# Neural-network predictions for materials that may not exist (not first-principles results)

Calculations on La on Ba's site in KBa2AlTe4 [Pnma] with ML-HSE06 (remark: further charges may be stable) yield an ε(0/1+) − Ev of 2.23 eV.
With ML-DD-RSH-CAM, we obtain for the point defect Ag_i in MgZrN2 [R3m] (remark: further charges may be stable) an ε(0/1+) − Ev of 2.59 eV.